Machine-learning estimates, not calculations

Calculations on O on P's site next to Y on Ga's site in zinc-blende GaP (F-43m) with ML-estimated HSE06 yield a binding energy (positive if they attract) (O_P(+1) + Y_Ga(0) → O_P–Y_Ga(+1)) of 0.97 eV.
Calculations on Mg on the Al site paired with a F atom at an interstitial site in θ-Al2O3 with ML-estimated HSE06 yield an energy gain upon Mg_Al(-1) + F_i(-1) → Mg_Al–F_i(-2) of -0.18 eV.
With ML-HSE06, we obtain for Ni at an interstitial site and Al on the Ti sublattice on neighbouring sites in rutile TiO2 a binding energy for Al_Ti(-1) + Ni_i(+2) → Al_Ti–Ni_i(+1) of 0.34 eV.
With ML-estimated HSE06, we obtain for a single Sr atom replacing Hf next to the Br_O substitutional defect in monoclinic HfO2 a fixed-charge binding energy (q = -3) of 0.54 eV.
Calculations on Au on Si's site next to interstitial F in 4H-SiC (P63mc) with ML-estimated HSE06 yield a charge-conserving binding energy for Au_Si(-2) + F_i(-1) → Au_Si–F_i(-3) of -0.27 eV.
Calculations on a complex of Li at a W site and an extra, interstitial N atom in 2H-WSe2 (P63/mmc) with estimated HSE06 yield a complex binding energy with E_F at the valence band's top of 1.87 eV.
Calculations on a fluorine interstitial next to a manganese interstitial in silicon with estimated HSE06 yield a reaction energy gain for F_i(+1) + Mn_i(0) → F_i–Mn_i(+1) of 1.26 eV.
With ML-predicted HSE06, we obtain for a single W atom replacing Cu next to the Re-on-Cu substitution in Cu2O (Pn-3m) a binding energy of the complex formed via Re_Cu(+1) + W_Cu(0) → Re_Cu–W_Cu(+1) of 0.49 eV.